Surrogate-model predictions

## trigonal HfS2(0001)/β-PbF2(111) interface
ML-r²SCAN+rVV10 results
work of separation: 0.28 J/m²

## Fm-3m PtSn2(111) on R-3m B6O(10-11)
ML-r²SCAN+rVV10 results
remark: this method failed a lab check: work of separation
work of separation: 1.96 J/m²

## I-42d ZnGeP2(100) on Fm-3m NaCl(100)
ML-r²SCAN+rVV10 results
work of separation: 0.25 J/m²

## Pnma Ni3B(001) on Fddd InOF(100)
ML-r²SCAN+rVV10 results
remark: this method failed a lab check: work of separation
work of separation: 2.25 J/m²

## P-31m Ta2N(0001) on Fm-3m NdTe(100)
ML-r²SCAN+rVV10 results
work of separation: 2.42 J/m²

## P63/mcm Hf5Al3N(0001) on Pnma SnSe(100)
ML-r²SCAN+rVV10 results
remark: this method failed a lab check: work of separation
work of separation: 1.95 J/m²

## α-Ga(111)/fcc Au(100) interface
ML-r²SCAN+rVV10 results
work of separation: 2.25 J/m²

## orthorhombic IrGe(001)/tetragonal YB4(100) interface
ML-r²SCAN+rVV10 results
work of separation: 2.67 J/m²

## trigonal Ni2In3(10-10)/FeB-type ZrGe(010) interface
ML-r²SCAN+rVV10 results
work of separation: 2.45 J/m²

## cubic LiZn(100)/cubic YH2(111) interface
ML-r²SCAN+rVV10 results
work of separation: 1.28 J/m²

## cementite-type Cr3C(010)/cubic LuMg(100) interface
ML-r²SCAN+rVV10 results
work of separation: 3.92 J/m²

## cubic TaC(100)/rock-salt NdTe(100) interface
ML-r²SCAN+rVV10 results
work of separation: 1.31 J/m²

## 1T'-MoTe2(001)/tetragonal BaAu2O4(112) interface
ML-r²SCAN+rVV10 results
remark: this method failed a lab check: work of separation
work of separation: 1.07 J/m²

## R-3m Bi(01-12) on Fm-3m Li3Sb(100)
ML-r²SCAN+rVV10 results
remark: this method failed a lab check: work of separation
work of separation: 0.77 J/m²

## tetragonal MnAl(201)/orthorhombic Co2Si(001) interface
ML-r²SCAN+rVV10 results
work of separation: 3.76 J/m²

## tetragonal Ta2Ni(211)/MoSi2-type TaNi2(110) interface
ML-r²SCAN+rVV10 results
work of separation: 4.87 J/m²